Surrogate-model predictions for known or invented materials.

With ML-r2SCAN, we obtain for triclinic Ca7MgCu8Ni16Te16 in #2 a lead of parallel spins over the best other order of -2 meV per magnetic atom. Calculations on Co4Nb2O9 in P-3c1 with ML-r²SCAN+U+rVV10 yield a lead of parallel spins over the best other order of -14 meV per magnetic atom.